# ML estimates for known or invented materials

[ML-r2SCAN shifted to the HSE06 gap] PtCrPaO6 [C2]: refractive index at long wavelengths = 2.37